Surrogate-model predictions

[ML-estimated r²SCAN+rVV10] SiO2 (110) (I-42d) on a CdUO4 (010) substrate: work of separation = 1.93 J/m²